Surrogate-model predictions

| Compound | Theory | Work of separation [J/m²] |
|---|---|---|
| ZrRh3(110) on top of Pd3B(001) | surrogate r2SCAN+rVV10 | 3.98 |
| Y3TaO7(100) on top of NbFeSb(110) | surrogate r2SCAN+rVV10 | 1.37 |